Surrogate-model predictions

According to surrogate HSE06, a complex of Mo replacing an Al atom and an O atom occupying a N site in wurtzite AlN in P63mc has a binding energy (positive if they attract) (Mo_Al(+3) + O_N(+1) → Mo_Al–O_N(+4)) of -2.22 eV.

At the ML-predicted HSE06 level, a vacancy of O next to interstitial Cu in monoclinic HfO2 in P21/c shows a fixed-charge binding energy (q = -2) of 1.42 eV.

According to surrogate HSE06, a complex of iodine replacing an oxygen atom and sulfur replacing an oxygen atom in monoclinic ZrO2 has a binding energy of the pair in charge state +7 of -0.19 eV.

At the ML-predicted HSE06 level, a nearest-neighbor pair of a Cu interstitial and B substituting for C in 4H-SiC in P63mc shows a binding energy with the Fermi level at the conduction band's bottom of 0.26 eV.

At the surrogate HSE06 level, a Mn_i interstitial beside substitutional molybdenum on the gallium sublattice in β-Ga2O3 in C2/m shows a binding energy associated with Mo_Ga(+1) + Mn_i(+1) → Mo_Ga–Mn_i(+2) of -0.07 eV.

According to ML-estimated HSE06, a complex of substitutional Na on the Hf sublattice and a F atom at an interstitial site in HfZrO4 in Pc (an ordered alloy) has an energy gain upon Na_Hf(0) + F_i(0) → Na_Hf–F_i(0) of 1.7 eV.

According to ML-estimated HSE06, a nearest-neighbor pair of a missing N atom and Ba at a Ga site in hexagonal GaN has a stabilization energy of the pair in Ba_Ga(-1) + v_N(+1) → Ba_Ga–v_N(0) of 2.11 eV.

According to ML-predicted HSE06, interstitial Cr next to interstitial Cr in diamond cubic Si in Fd-3m has a complex binding energy with E_F at the conduction band's bottom of 0.98 eV.

According to ML-predicted HSE06, the first-neighbour pair formed by the Ca_Al substitutional defect and a single Be interstitial in α-Al2O3 has a pair binding energy at total charge -1 of 0.33 eV.

At the ML-HSE06 level, strontium at an indium site beside oxygen at a phosphorus site in zinc-blende InP in F-43m shows an energy lowering upon pairing, O_P(+1) + Sr_In(-1) → O_P–Sr_In(0) of 1.35 eV.